{"compound": "hexagonal MoS2(0001)/CaF2(110) stack", "method": "ML-r2SCAN+rVV10 with HSE06 band edges", "conduction offset (film less substrate) [eV]": -4.86}
{"compound": "rhombohedral NaSrCoPdF8", "space_group": "R3m, no. 160", "method": "ML-r2SCAN+U", "hole mass (in the ab plane) [m_e]": 9.2}
{"compound": "orthorhombic SrCu4Au2", "space_group": "Cmmm, no. 65", "method": "ML-r2SCAN", "elastic constant (C33) [GPa]": 150}
{"compound": "AgP15", "space_group": "P-1", "system": "Si on P's site", "method": "ML-r2SCAN+rVV10, against HSE06's band edges", "defect's deepest level, from the nearer band edge [eV]": 0.65}